Learned estimates of DFT results for materials that may not exist.

ML-r2SCAN+rVV10 run on As₂O₆Sr(10-12) in P-31m, #162 finished: E_vac − E_VBM = 7.06 eV
ML-DFT (r2SCAN) run on BaAsO3F in Pnma, (001) surface finished: E_vac − E_VBM = 6.76 eV
ML-DFT (r2SCAN) run on S₄Tm₂Zn(110) in Fd-3m, #227 (remark: 4f levels left out) finished: E_vac − E_VBM = 5.64 eV
ML-r2SCAN+rVV10 run on I₄Mo₃Pb₄S₄Sb₄Te(-111) in P-1, #2 finished: E_vac − E_VBM = 4.92 eV
ML-DFT (r2SCAN) run on BaO₈Se₂Tl(10-1) in C2/m, #12 finished: E_vac − E_VBM = 7.60 eV
ML-DFT (r2SCAN) run on ordered In₀.₂₅Ga₀.₅Al₀.₂₅Sb(100) in I-4, #82 finished: E_vac − E_VBM = 4.74 eV
ML-DFT (r2SCAN) run on Gd₃Ir₂Nb₃O₂₆Sr₈(311) in Fd-3m, #227 finished: E_vac − E_VBM = 4.13 eV
ML-DFT (r2SCAN) run on Ba4As2O in I4/mmm, (001) surface finished: E_vac − E_VBM = 2.77 eV